Estimates, from a fitted model

For each compound: ML-estimated band gap [electronvolts]; ML-estimated Debye θ [kelvins]; ML-estimated thermal conductivity κ [W/(m K)]; ML-estimated ε_∞; ML-estimated mean atomic volume [Å³]
CaPdO3 | 1.43, 491, 6.3, 7.5, 11.2
V2Ba0.7Pb3.3Se6O21 | 3.11, 261, 0.93, 4.39, 15.0
Ba5As3 | 0.62, 174, 0.80, 10.4, 37
Mg0.8Mn0.2SiN2 | 4.40, 780, 10.2, 4.07, 11.0
Pb0.22Cd0.78I2 | 2.87, 115, 0.411, 5.3, 38
LaTi0.15Rh0.85O3 | 1.39, 395, 2.53, 6.9, 12.5
Sb2Te1.96Li0.04Se | 0.37, 178, 0.79, 36.0, 30
As4O14Ta3 (C2/c) | 3.95, 314, 2.74, 4.19, 13.8
TlV4S8 | 0.26, 286, 1.45, 12.2, 18.8
Zn0.8Ca0.2O | 3.50, 398, 6.7, 3.56, 12.7
Rb3Zn2SbO6 | 3.71, 301, 1.38, 3.09, 16.2
NaTaTe2S7 | 1.61, 196, 1.08, 7.0, 24
TiZn0.3Ba0.7O3 | 3.34, 436, 1.72, 4.75, 12.6
Ca0.8Mg0.2TcN3 | 1.69, 428, 6.4, 7.0, 14.2
BaSr5O6 | 5.04, 388, 2.91, 3.54, 17.7
Hg0.94Au0.06P2 | 1.03, 224, 1.92, 13.4, 22
GeBiBS4 | 1.95, 219, 1.25, 7.6, 22
LiInBr4 | 4.18, 146, 0.87, 3.22, 30
Be2O | 3.36, 1133, 57, 4.88, 7.5
Cs0.25Rb0.75Ta3Se2O12 | 3.93, 309, 1.91, 3.88, 15.2
In0.23B0.77Sb | 0.94, 345, 23.3, 12.7, 21
CsGdHg0.7Zn0.3Se3 | 2.50, 157, 0.56, 5.8, 31
InP0.03As0.97 (F-43m) | 0.42, 245, 13.6, 12.2, 28
KMg1.02Co0.98BO3F2 | 3.81, 439, 3.14, 2.35, 12.7
AgGaSn2S6 | 2.21, 222, 0.93, 6.3, 23
Si3As2O9 | 5.60, 433, 3.80, 2.94, 13.4
Ta0.55Hf0.5N0.45O1.5 | 1.88, 424, 3.87, 6.1, 11.3
CaZnTe9Se4O25 | 3.69, 253, 1.17, 4.37, 15.3
Ga0.88Sb1.12Se0.15 | 0.60, 249, 4.14, 14.6, 28
CsEuGeS4 | 1.83, 184, 1.17, 5.2, 28
GaSb0.79Bi0.21 | 0.31, 244, 6.7, 16.3, 29
GdLaCo2Se2O3 | 1.31, 277, 2.03, 6.3, 16.6